## Ca-Cu-Ni compound Ca₂CuNi₂ [Immm]
ML-r2SCAN results
atomic volume: 18 A^3/atom

## Mg-Pd-Ga compound Mg₃Pd₄Ga [I4/mmm]
ML-r2SCAN results
C66: 5 GPa

## Se₂P₃ [Fmmm]
ML-r2SCAN+rVV10 results
average phonon frequency: 227 cm⁻¹

## calcium pentafluoroaluminate [Aem2]
ML-r2SCAN shifted to the HSE06 gap results
long-wavelength limit of the optical refractive index n∞: 1.40